Surrogate-model predictions

{"compound": "Ti5Te4(110) (I4/m)/FePt(001) (P4/mmm) interface", "method": "surrogate r2SCAN+rVV10", "work of separation W_sep [J m-2]": 2.18}